formula; symmetry; case; method; remark; result
KIr(PO4)2 (10-1); C2/m; -; ML-r²SCAN; -; γ_surf 0.62 J/m^2
Hf2GeSiO8; C2/m; -; ML-r²SCANh; -; optical dielectric constant 3.92
Sr2Zr5N8 (001); C2/m; -; ML-r²SCAN; -; E_vac − E_VBM 2.06 eV
SnS(100) on MgB4(001); -; -; ML-r²SCAN+rVV10; this method failed a lab check; interfacial work of separation 1.22 J/m^2
silver-selenium glass (47 at.% Ag and 53 at.% Se); -; -; ML-r²SCAN+rVV10; a learned potential made the glass; modulus of elasticity 34.2 GPa
Zn3TiO5; Pmn21; -; ML-r²SCAN; -; estimated bandgap energy 2.10 eV
Sc5CuSn3; P63/mcm; neutral vacancy on the tin sublattice, at the Sn-rich extreme; ML-r²SCAN; -; energy of formation 3.40 eV
Ba5Te4S; Immm; -; ML-r²SCAN+rVV10; -; mh* 0.69 m_0
Ca2MnRh2; C2/c; -; ML-r²SCAN; -; modulus of rigidity (G) 30.2 GPa
amorphous Zn75Ge20W5 oxide; -; -; ML-r²SCAN; a learned potential made the glass; ε(0) 12.2
NaTmTe2; Fd-3m; -; ML-HSE06; -; optical dielectric constant 6.46
β-Al0.25In0.25Ga1.5O3/β-Ga1.5In0.5O3, (010) orientation, at the in-plane lattice constant of β-Ga2O3; -; -; an ML model of a dielectric-dependent hybrid + spin-orbit coupling; this method failed a lab check; VBM of β-Al0.25In0.25Ga1.5O3 relative to β-In0.5Ga1.5O3 -0.03 eV
Pd3S(001)/AlInN2(010) [wurtzite (10-10)] stack; -; -; ML-r²SCAN+rVV10 with HSE06 band edges; this method failed a lab check; Schottky barrier Φn 1.10 eV
YSc3O6; Ia-3; oxygen-site fluorine; ML-HSE06; further charges may be stable; (0/+) defect level above the top of the valence band 5.02 eV
Pt2TeSe4; C2/m; Pt and Se on each other's sites, charge: 0; ML-r²SCAN; -; formation energy of a close antisite pair 1.85 eV
Nd6CO7; P312; -; ML-r²SCAN; -; bulk modulus 123 GPa
NiGa on GaN(0001); -; -; ML-r²SCAN; -; areal energy density of the interface 1.42 J/m^2
La11.9Si11.6Ta7.2Ti3.4O65.9 glass; -; -; an ML model of a learned potential; -; mass per unit volume 5.17 g/cm3
amorphous Lu51La38Al11 oxide; -; -; ML-r²SCAN+rVV10; a learned potential made the glass; density (d) 7.45 g/cm3
bilayer Ti6CuS6; -; -; ML-r²SCAN+rVV10; this method failed a lab check; work of adhesion 0.433 J/m^2
Fm-3m CoSi2(111) on R-3m GeSb2S4(0001); -; -; ML-r²SCAN+rVV10 with HSE06 band edges; this method failed a lab check; Schottky barrier Φn 0.21 eV
CaGeO3; Pnma; F on O's site; an ML model of the study of a defect (r²SCAN, against HSE06's band edges); further charges may be stable; E_form (mid-gap Fermi level, growth conditions favoring the defect) -0.19 eV
amorphous Si57B24Bi19 oxynitride with 46% N; -; -; ML-r²SCAN+rVV10; a learned potential made the glass; modulus of elasticity 96 GPa
Cd0.625Zn0.375Se/Al0.625Ga0.375As0.4375Sb0.5625, (110) orientation, at the in-plane lattice constant of In0.1875Al0.125Ga0.6875As; -; -; ML-HSE06 + spin-orbit coupling; this method failed a lab check; VBM of Zn0.375Cd0.625Se relative to Al0.625Ga0.375As0.4375Sb0.5625 -1.18 eV
Al22.1Si18.8O35.4N23.6 glass; -; -; ML-HSE06; a learned potential made the glass; estimated band gap Eg including band-tail states 4.25 eV
Si31Ti3.8Mg3O41.7N20.5 glass; -; -; an ML model of a learned potential; -; mass per unit volume 2.67 g/cm3
Be5Ag2Sb4 (102); I-4; -; ML-r²SCAN; -; γ_surf 0.52 J/m^2
BaNiCr2O8; R-3; -; ML-r²SCAN+U and HSE06; -; low-frequency dielectric constant 9.1
Hf6Ti3AgPd2; P21/c; neutral Pd vacancy, Pd-rich; ML-r²SCAN; -; energy of formation 2.82 eV
Na3Li2IO6; C2/m; at 300 K; ML-r²SCAN; -; κ_lat without phonon-isotope scattering 3.05 W/m-K
Si24.8B8Li3.6O63.5 glass; -; -; ML-r²SCAN+rVV10; a learned potential made the glass; modulus of elasticity 55 GPa
Sr2Ti7O16; R-3; -; ML-r²SCAN; -; modulus of rigidity (G) 92 GPa